Within ML-r2SCAN+rVV10, Rb4CuBr5 [R3m, #160] is found to have an ab-plane hole mass of 17.7 m_0. La4AgAl3 [P4/mmm, #123] was studied in ML-r2SCAN meta-GGA, where its negative ratio of transverse to axial strain equals 0.289. CaAgGe2 [Pnma, #62] was studied in ML-r2SCAN meta-GGA, where its reflectance at the dip minimum equals 41.2 %. Within ML-r2SCAN meta-GGA, NbPt6Cu [P4/mmm, #123] is found to have a paramagnetic Curie temperature θp of 67 K.